Estimated by a model fitted to DFT

{"compound": "AlB2-type YbSi2(10-11) deposited on tetragonal Mn2Au(001)", "method": "estimated r²SCAN+rVV10", "work of separation (WoS) [J/m²]": 2.5}
{"compound": "inverse perovskite Ti3AlN(110) deposited on double perovskite Ca3WO6(10-1)", "method": "estimated r²SCAN+rVV10", "remark": "this method failed a lab check: work of separation", "work of separation (WoS) [J/m²]": 2.8}
{"compound": "B1 NdTe(100) deposited on hexagonal AuSn(10-11)", "method": "estimated r²SCAN+rVV10", "work of separation (WoS) [J/m²]": 1.4}
{"compound": "Pm-3n V3Sn(100) on P63/mmc Tb(10-11)", "method": "estimated r²SCAN+rVV10", "work of separation (WoS) [J/m²]": 2.9}
{"compound": "rhombohedral As(0001) deposited on full-Heusler Co2FeAl(110)", "method": "estimated r²SCAN+rVV10", "work of separation (WoS) [J/m²]": 1.6}
{"compound": "monoclinic Gd3BiO3(100) deposited on cubic Li2Te(111)", "method": "estimated r²SCAN+rVV10", "work of separation (WoS) [J/m²]": 0.5}
{"compound": "hexagonal Cd(10-11) deposited on tetragonal PdHg(111)", "method": "estimated r²SCAN+rVV10", "work of separation (WoS) [J/m²]": 2.4}
{"compound": "orthorhombic CuSe2(010) deposited on tetragonal Zr3GeO8(101)", "method": "estimated r²SCAN+rVV10", "remark": "this method failed a lab check: work of separation", "work of separation (WoS) [J/m²]": 0.6}
{"compound": "A15 W(110) deposited on 2H delafossite AgAlO2(10-10)", "method": "estimated r²SCAN+rVV10", "remark": "this method failed a lab check: work of separation", "work of separation (WoS) [J/m²]": 2.5}
{"compound": "cubic MgAg(100) deposited on CsCl-type VTc(110)", "method": "estimated r²SCAN+rVV10", "work of separation (WoS) [J/m²]": 2.7}
{"compound": "orthorhombic perovskite SrNbO3(100) deposited on cubic LaMg(110)", "method": "estimated r²SCAN+rVV10", "work of separation (WoS) [J/m²]": 2.3}
{"compound": "Pm-3m ThTe(100) on Fd-3m CoCr2O4(100)", "method": "estimated r²SCAN+rVV10", "remark": "this method failed a lab check: work of separation", "work of separation (WoS) [J/m²]": 4.7}
{"compound": "fcc Cu(111) deposited on orthorhombic Y3GaO6(110)", "method": "estimated r²SCAN+rVV10", "remark": "this method failed a lab check: work of separation", "work of separation (WoS) [J/m²]": 1}
{"compound": "P4/mmm MnIr(110) on C2/m AlNbO4(20-1)", "method": "estimated r²SCAN+rVV10", "remark": "this method failed a lab check: work of separation", "work of separation (WoS) [J/m²]": 1.1}
{"compound": "tetragonal Zr3Te(100) deposited on hexagonal NbN(10-10)", "method": "estimated r²SCAN+rVV10", "work of separation (WoS) [J/m²]": 2.8}
{"compound": "face-centered cubic Rh(100) deposited on tetragonal Ta4N5(001)", "method": "estimated r²SCAN+rVV10", "work of separation (WoS) [J/m²]": 3.6}